Read every value below as a machine-learned estimate of what the stated method would give, not as a calculation or measurement. Some random noise has been added.

Entry for an overlayer of Pt(001) on Li-terminated γ-LiAlO2-structured LiAlO₂(101) with 4.0e14 atoms/cm² of silicon at the buried interface (remark: this method failed a lab check: a work of adhesion's change between two substrates): ML-predicted r2SCAN+rVV10 interfacial work of separation (both surfaces relaxed, impurity retained by the one that binds it more strongly) = 1.8 J m-2.
With ML-predicted hybrid DFT (HSE06), the binding energy (positive if they attract) (between neutral defects) for Mn on Ti's site next to Y on Ti's site in tetragonal SrTiO3 (I4/mcm) is 0.5 eV.
With exchange and correlation described by ML-predicted hybrid DFT (HSE06), the complex binding energy (neutral defects, energy released on pairing) for the C(O)–Br(O) pair in rhombohedral AlLaO3 (R-3c) is 3.28 eV.
Applied to the defect in silicon made by adding the aluminum interstitial to the vacancy-centred Ga4V cluster, ML-predicted hybrid DFT (HSE06) gives the incremental binding energy (separate cluster and interstitial minus the combined complex, all neutral) as about 2.86 eV.
Next is a film of Pd(111) on HfO₂(210) (polar orthorhombic hafnia type) with 0.31 ML of carbon at the interface (remark: this method failed a lab check: a work of adhesion's change between two substrates), where ML-predicted r2SCAN+rVV10 puts the relaxed adhesion energy (work per area to split the interface, minimized over which surface keeps the impurity) at 1.07 J m-2.
For the Zr_i defect at the Ge(001) face beneath a layer of NbPd₃ (relaxed from COD 1538101) (remark: an idealized interface), the best-site segregation energy (interface minus semiconductor interior) at the ML-predicted DFT (r2SCAN) level of theory is -2.0 eV.
The ML-predicted hybrid DFT (HSE06) functional places the binding energy for neutral pair from neutral constituents (energy cost of separating the pair) for a Ta–Sb defect pair (Ta_{Ge}–Sb_{Ge}) in zinc-blende Si0.5Ge0.5 (ordered alloy) at 0.4 eV.
The Eb for neutral pair from neutral constituents (positive means attraction) obtained with ML-predicted hybrid DFT (HSE06) for H on Se's site next to interstitial C in 2H-WSe2 (P63/mmc) is about 3.5 eV.
With the ML-predicted hybrid DFT (HSE06) functional, the binding energy of the complex (positive if bound) for neutral pair from neutral constituents for a vacancy of Zn next to P on Te's site in ZnTe (F-43m) works out to about -0.4 eV.
This section concerns the P-N pair (P_O–N_O) in O4 Si1 Zr1 (I4_1/amd, #141), whose E_bind for neutral pair from neutral constituents (energy cost of separating the pair) in ML-predicted hybrid DFT (HSE06) is 0.9 eV.
ML-predicted hybrid DFT (HSE06) predicts the binding energy (positive if they attract) (between neutral defects) for a Hf–Li defect pair (Hf_{Ga}–Li_{Ga}) in zinc-blende gallium antimonide (No. 216) to be about 1.2 eV.
System: a La-on-Ga substitution neighboring Ni in an interstitial position (La_Ga–Niᵢ) in GaSb (gallium antimonide); functional: ML-predicted hybrid DFT (HSE06); pair binding energy (neutral pair from neutral constituents, positive if bound): 0.84 eV.
For reference, the ML-predicted DFT (r2SCAN) relaxed work of separation (impurity left on the energetically preferred surface) for a film of Au(111) on Ta-terminated ε-Fe2N-structured Ta₂N(0001) with 5.2 aluminum atoms per square nanometre at the interface (remark: not checked against measurements) is 3.0 J m-2.
The ML-predicted hybrid DFT (HSE06) result for the binding energy of the complex for neutral defects (positive = bound) of a C dopant on a Si site next to an Ag dopant on a Si site in zinc blende SiGe (modeled as an ordered alloy) is -0.03 eV.
With the ML-predicted r2SCAN+rVV10 functional, the relaxed work of separation (cost per unit area of detaching the film, with the impurity on the more favourable face) for the interface between TiN(001) and TiO2-terminated cubic perovskite-structured SrTiO₃(001) containing 7.9 fluorine atoms per square nanometre (remark: this method failed a lab check: a work of adhesion's change between two substrates) works out to 1.4 J m-2.
At the ML-predicted hybrid DFT (HSE06) level, the binding energy (positive if they attract) (between neutral defects) for a La-on-Zn substitution neighboring Mn at an interstitial site in ZnO (zinc(II) oxide) is 0.3 eV.
The value we adopt for the ML-predicted DFT (r2SCAN) interface segregation energy of Ta₀.₈Zr₀.₂O₂.₄ on SiGe₃(001) with zirconium at an interstitial site at the interface (remark: an idealized interface; a learned potential made the glass) is -3.6 eV.
